Surrogate-model predictions

We ran ML-r2SCAN+rVV10 on RbHoSe2(10-14)/cubic ZnS(110) and found that its ideal work of separation (W_sep) is 0.39 J m⁻².
We ran ML-r2SCAN+rVV10 on LaOS(111)/KLaTe2(0001) and found that its ideal work of separation (W_sep) is 0.62 J m⁻².
We ran ML-r2SCAN+rVV10 on Pm-3m PrMg(110) on I4/mcm Co2B(211) and found that its ideal work of separation (W_sep) is 3.24 J m⁻².
We ran ML-r2SCAN+rVV10 on CrO2(101)/CaI2(0001) (remark: this method failed a lab check: work of separation) and found that its ideal work of separation (W_sep) is 0.29 J m⁻².
We ran ML-r2SCAN+rVV10 on P4/mmm CuAu(001) on Pnma PdGe(101) and found that its ideal work of separation (W_sep) is 2.99 J m⁻².
We ran ML-r2SCAN+rVV10 on HfN(100)/MgSb2O6(100) (remark: this method failed a lab check: work of separation) and found that its ideal work of separation (W_sep) is 3.53 J m⁻².
We ran ML-r2SCAN+rVV10 on Pd(100)/TiB2(10-12) and found that its ideal work of separation (W_sep) is 4.67 J m⁻².
We ran ML-r2SCAN+rVV10 on Cu(110)/V3Ge(100) and found that its ideal work of separation (W_sep) is 3.57 J m⁻².